Machine-learning estimates, not calculations

- interface between platinum(001) and CrB-type vanadium monoboride (101): ML-r²SCAN+rVV10 (remark: this method has passed no lab check, and failed one on pairs that react) work of separation 4.87 J m-2
- aluminum(100) on top of tantalum(V) nitride (001): ML-r²SCAN+rVV10 (remark: this method failed a lab check: work of separation) work of separation 1.6 J m-2
- Fm-3m SrO(100) on Pm-3m KMgH3(100): ML-r²SCAN+rVV10 work of separation 0.24 J m-2
- Pt2B(0001) on top of magnesium(0001): ML-r²SCAN+rVV10 work of separation 3.51 J m-2
- chromium(110) on top of Co2FeAl(100): ML-r²SCAN+rVV10 work of separation 4.63 J m-2
- I-42m Zr3GeO8(103) on I4/mmm Ba4Sb2O(101): ML-r²SCAN+rVV10 work of separation 1.87 J m-2
- Ba2ZnO3(010) on top of BaPdS2(110): ML-r²SCAN+rVV10 work of separation 0.61 J m-2
- lithium(100) on top of boron phosphide (110): ML-r²SCAN+rVV10 (remark: this method failed a lab check: work of separation) work of separation 2.27 J m-2
- Sc4C3(100) on top of tetragonal zirconia(001): ML-r²SCAN+rVV10 work of separation 2.01 J m-2
- V2B3(111) on top of iridium(111): ML-r²SCAN+rVV10 work of separation 4.57 J m-2
- copper(100) on top of TiTc(110): ML-r²SCAN+rVV10 work of separation 4.11 J m-2
- lithium(100) on top of Nb3B2(111): ML-r²SCAN+rVV10 work of separation 2.32 J m-2